Approximate values: calculated results with some random noise added.

With the approximate hybrid DFT (HSE06) functional, the binding energy (positive if they attract) (between neutral defects) for an As_Si-P_Si pair in 4H-carborundum works out to about -0.3 eV.
Within the approximate hybrid DFT (HSE06) approximation, the binding energy (positive if they attract) (between neutral defects) for a Zn_Ga-Zr_Ga pair in beta-gallia (C2/m) takes the value 3.74 eV.
Estimated binding energy (positive if they attract) (between neutral defects) for a Mg_Ga-Zn_Ga pair in gallium(III) arsenide (GaAs) (remark: Mg_Ga–Zn_Ga(-1) may not be converged) (approximate hybrid DFT (HSE06)): about -0.17 eV.
With approximate hybrid DFT (HSE06), the binding energy (positive if they attract) (between neutral defects) for a Mg_B-N_B pair in h-boron nitride is 2.2 eV.
The approximate hybrid DFT (HSE06) result for the binding energy (positive if they attract) (between neutral defects) of a Cl_C-Sc_Si pair in 4H-carborundum is 3.12 eV.
Here the binding energy (positive if they attract) (between neutral defects) for As on Si's site next to C on O's site in α-quartz SiO2 (P3221) (remark: As_Si–C_O can rearrange into a lower defect) is given by approximate hybrid DFT (HSE06) as about 3.17 eV.
[approximate hybrid DFT (HSE06)] The binding energy (positive if they attract) (between neutral defects) for a C_O-N_O pair in bixbyite indium sesquioxide (Ia-3) is about 3.50 eV.
